Estimates for ideal, clean interfaces

Q: What does ML-r²SCAN+rVV10 give for a Fm-3m Ag(100)/F-43m HfPdSn(110) stack (remark: this method failed a lab check: work of separation)?
A: The interfacial work of separation is 2.4 J m-2.

Task: estimate the ML-r²SCAN+rVV10 result for a P-3m1 PtSe₂(0001)/Fm-3m Cs₂PbCl₆(111) stack (remark: this method failed a lab check: work of separation).
Answer: interfacial work of separation 0.3 J m-2

Q: What does ML-r²SCAN+rVV10 give for Im-3m W(110) on Pnma PdSi(011)?
A: The interfacial work of separation is 3.8 J m-2.

Task: estimate the ML-r²SCAN+rVV10 result for the CoSi₂(111)–Fe(110) interface (remark: this method has passed no lab check, and failed one on pairs that react).
Answer: interfacial work of separation 3.8 J m-2

Task: estimate the ML-r²SCAN+rVV10 result for a C2/m TiO(20-1)/R-3m Bi₃Se₄(0001) stack.
Answer: interfacial work of separation 2.3 J m-2

Q: What does ML-r²SCAN+rVV10 give for a P4/mmm PdHg(101)/P6/mmm AlB₂(0001) stack?
A: The interfacial work of separation is 2.8 J m-2.

Q: What does ML-r²SCAN+rVV10 give for a F-43m ZnSe(100)/Pm-3m KTaO₃(100) stack?
A: The interfacial work of separation is 0.8 J m-2.

Q: What does ML-r²SCAN+rVV10 give for a Fd-3m PrMg₂(110)/Im-3m Mo(110) stack?
A: The interfacial work of separation is 3.1 J m-2.

Q: What does ML-r²SCAN+rVV10 give for I4/mmm Pt2Si(100) on Pm-3m BaNbO3(110)?
A: The interfacial work of separation is 1.7 J m-2.

Task: estimate the ML-r²SCAN+rVV10 result for a Pnma Ni₂Si(001)/R-3 SbI₃(10-11) stack (remark: this method failed a lab check: work of separation).
Answer: interfacial work of separation 1.3 J m-2

Task: estimate the ML-r²SCAN+rVV10 result for P63/mmc AlTi4N3(0001) on P63/mcm Hf5Ge3(0001).
Answer: interfacial work of separation 4.1 J m-2

Q: What does ML-r²SCAN+rVV10 give for Im-3m Na(100) on Ibam SiSe2(110) (remark: this method failed a lab check: work of separation)?
A: The interfacial work of separation is 0.9 J m-2.

Q: What does ML-r²SCAN+rVV10 give for Im-3m Ta(110) on Pnnm Ti2Se(110)?
A: The interfacial work of separation is 3.6 J m-2.

Q: What does ML-r²SCAN+rVV10 give for an Im-3m V(100)/Pm-3n W(111) stack?
A: The interfacial work of separation is 5.7 J m-2.

Q: What does ML-r²SCAN+rVV10 give for a P6₃/mmc Pt₂B(0001)/Fm-3m HoAs(100) stack?
A: The interfacial work of separation is 2.3 J m-2.

Task: estimate the ML-r²SCAN+rVV10 result for a Pnma NiSi(011)/Pmn2₁ WTe₂(001) stack.
Answer: interfacial work of separation 0.7 J m-2

Task: estimate the ML-r²SCAN+rVV10 result for a Fm-3m CoSi₂(111)/Fm-3m Cs₂GeF₆(111) stack (remark: this method failed a lab check: work of separation).
Answer: interfacial work of separation 0.4 J m-2

Task: estimate the ML-r²SCAN+rVV10 result for the NiGe(011)–Ce(111) interface (remark: this method has passed no lab check, and failed one on pairs that react).
Answer: interfacial work of separation 3.1 J m-2

Q: What does ML-r²SCAN+rVV10 give for a P6₃/mmc PdTe(10-10)/Fm-3m NaBr(110) stack (remark: this method failed a lab check: work of separation)?
A: The interfacial work of separation is 0.3 J m-2.

Q: What does ML-r²SCAN+rVV10 give for a Pm-3m Cu₃Au(110)/P4₂/mnm SnO₂(100) stack (remark: this method failed a lab check: work of separation)?
A: The interfacial work of separation is 1.3 J m-2.

Task: estimate the ML-r²SCAN+rVV10 result for Cmmm Nb5B6(010) on Pm-3m ZrRu(100).
Answer: interfacial work of separation 6.7 J m-2

Task: estimate the ML-r²SCAN+rVV10 result for a Pnnm NiSb₂(010)/I-4 Ni₃P(110) stack.
Answer: interfacial work of separation 1.7 J m-2

Q: What does ML-r²SCAN+rVV10 give for Pm-3m YMg(110) on P21/m Ir4Si5(001)?
A: The interfacial work of separation is 3.2 J m-2.

Task: estimate the ML-r²SCAN+rVV10 result for Ta(110) on Ga-ended Ti2GaC(0001) (211 MAX structure) (remark: this method has passed no lab check, and failed one on pairs that react).
Answer: interfacial work of separation 4.3 J m-2

Q: What does ML-r²SCAN+rVV10 give for P63/mmc MoSe2(0001) on P42/m La2Pd2O5(100)?
A: The interfacial work of separation is 0.5 J m-2.

Task: estimate the ML-r²SCAN+rVV10 result for a Pnma Ni₃B(010)/Pm-3m Ni₃Si(111) stack.
Answer: interfacial work of separation 4.9 J m-2

Q: What does ML-r²SCAN+rVV10 give for a Fm-3m Al(100)/Pm-3m SrTl(110) stack?
A: The interfacial work of separation is 1.5 J m-2.

Task: estimate the ML-r²SCAN+rVV10 result for Pb(001) on TiSi(210) (FeB structure) (remark: this method has passed no lab check, and failed one on pairs that react).
Answer: interfacial work of separation 1.1 J m-2

Task: estimate the ML-r²SCAN+rVV10 result for a P6₃mc Ru₇B₃(10-10)/I4/mmm NbPd₃(001) stack.
Answer: interfacial work of separation 5 J m-2

Q: What does ML-r²SCAN+rVV10 give for a Fm-3m PtSn₂(110)/Fm-3m TbTe(100) stack?
A: The interfacial work of separation is 1.1 J m-2.

Q: What does ML-r²SCAN+rVV10 give for a Fm-3m MgS(100)/Pm-3m ScF₃(100) stack?
A: The interfacial work of separation is 0.5 J m-2.

Task: estimate the ML-r²SCAN+rVV10 result for a Fm-3m Al(111)/R-3m B(10-11) stack (remark: this method failed a lab check: work of separation).
Answer: interfacial work of separation 2.6 J m-2